Machine-learning estimates, not calculations

P63/mcm Hf5Si3(10-10) on Fd-3m Ge(100) by ML-predicted r²SCAN+rVV10 (remark: this method failed a lab check: work of separation) => work of separation 2.8 J/m²
TiIr3(111) [Pm-3m]/HoS(100) [Fm-3m] by ML-predicted r²SCAN+rVV10 => work of separation 2.5 J/m²
Sb2Te3(0001) [R-3m]/K2SO4(001) [Pnma] by ML-predicted r²SCAN+rVV10 => work of separation 0.2 J/m²
ZrN(100) [Fm-3m]/ZrSe2(0001) [P-3m1] by ML-predicted r²SCAN+rVV10 (remark: this method failed a lab check: work of separation) => work of separation 1.4 J/m²
Ba2NF(10-14) [R-3m]/RbGeI3(110) [Pm-3m] by ML-predicted r²SCAN+rVV10 => work of separation 0.4 J/m²
Ni(100) [Fm-3m]/ZnTiO3(0001) [R-3] by ML-predicted r²SCAN+rVV10 (remark: this method failed a lab check: work of separation) => work of separation 1.2 J/m²
ThN(111) [Fm-3m]/SiC(111)B [F-43m] by ML-predicted r²SCAN+rVV10 (remark: this method failed a lab check: work of separation) => work of separation 4.2 J/m²
Bi2O2Te(101) [I4/mmm]/BaZnOS(110) [Cmcm] by ML-predicted r²SCAN+rVV10 => work of separation 1 J/m²
P63/mmc Ru(10-11) on R-3m RbLuSe2(0001) by ML-predicted r²SCAN+rVV10 (remark: this method failed a lab check: work of separation) => work of separation 0.5 J/m²
ScTaO4(110) [P2/c]/PbF2(110) [Fm-3m] by ML-predicted r²SCAN+rVV10 => work of separation 0.8 J/m²
P63/mmc Zr(10-11) on I41/amd YSi2(001) by ML-predicted r²SCAN+rVV10 => work of separation 3.6 J/m²
NiS(11-20) [R3m]/Sr2ZnN2(001) [I4/mmm] by ML-predicted r²SCAN+rVV10 (remark: this method failed a lab check: work of separation) => work of separation 1.1 J/m²
Cd(0001) [P63/mmc]/ZrTe5(010) [Cmcm] by ML-predicted r²SCAN+rVV10 => work of separation 0.4 J/m²
LaRu2(100) [Fd-3m]/PaAs2(001) [P4/nmm] by ML-predicted r²SCAN+rVV10 => work of separation 3.2 J/m²
Ag(111) bonded to LiYF4(112) (scheelite structure) by ML-predicted r²SCAN+rVV10 (remark: this method failed a lab check: a work of adhesion's change between two substrates) => work of separation 0.4 J/m²
Ag(111) [Fm-3m]/Pd2B(101) [Pnnm] by ML-predicted r²SCAN+rVV10 => work of separation 2.4 J/m²
LaCd(100) [Pm-3m]/Y3TaO7(010) [C2221] by ML-predicted r²SCAN+rVV10 (remark: this method failed a lab check: work of separation) => work of separation 1.4 J/m²
ZnGeAs2(101) [I-42d]/CuInSe2(101) [I-42d] by ML-predicted r²SCAN+rVV10 => work of separation 0.9 J/m²
NdPt2(110) [Fd-3m]/B6O(01-12) [R-3m] by ML-predicted r²SCAN+rVV10 (remark: this method failed a lab check: work of separation) => work of separation 3 J/m²
Co(100) [Fm-3m]/NiSb2(010) [Pnnm] by ML-predicted r²SCAN+rVV10 => work of separation 2.3 J/m²
InTe(110) [Fm-3m]/LiI(110) [Fm-3m] by ML-predicted r²SCAN+rVV10 (remark: this method failed a lab check: work of separation) => work of separation 0.6 J/m²
MoC(10-11) [P-6m2]/Bi2Se3O10(110) [C2/c] by ML-predicted r²SCAN+rVV10 (remark: this method failed a lab check: work of separation) => work of separation 2.2 J/m²
LaZn5(0001) [P6/mmm]/TaSi2(0001) [P6422] by ML-predicted r²SCAN+rVV10 => work of separation 3.1 J/m²
V3Sb(110) [Pm-3n]/ZnAl2S4(100) [Fd-3m] by ML-predicted r²SCAN+rVV10 (remark: this method failed a lab check: work of separation) => work of separation 3.3 J/m²
RuIn3(101) [P42/mnm]/BaTe2(112) [I4/mcm] by ML-predicted r²SCAN+rVV10 => work of separation 1.3 J/m²
Y(0001) bonded to LiCl(110) (rock salt structure) by ML-predicted r²SCAN+rVV10 (remark: this method failed a lab check: a work of adhesion's change between two substrates) => work of separation 0.7 J/m²
Pm-3m PrMg(100) on Cmcm Zr3AlN(010) by ML-predicted r²SCAN+rVV10 => work of separation 2.5 J/m²
Nb(110) [Im-3m]/SrAs(10-10) [P-62m] by ML-predicted r²SCAN+rVV10 (remark: this method failed a lab check: work of separation) => work of separation 2.1 J/m²
Ta(110) bonded to Ta-ended Ta2B(001) (CuAl2 structure) by ML-predicted r²SCAN+rVV10 (remark: this method has passed no lab check, and failed one on pairs that react) => work of separation 5 J/m²
In(001) [I4/mmm]/Y6WO12(11-20) [R-3] by ML-predicted r²SCAN+rVV10 (remark: this method failed a lab check: work of separation) => work of separation 0.8 J/m²
Ra(110) [Im-3m]/Ni3P(100) [I-4] by ML-predicted r²SCAN+rVV10 => work of separation 2.1 J/m²
IrO2(100) [P42/mnm]/AgCuS(010) [Cmcm] by ML-predicted r²SCAN+rVV10 (remark: this method failed a lab check: work of separation) => work of separation 1.5 J/m²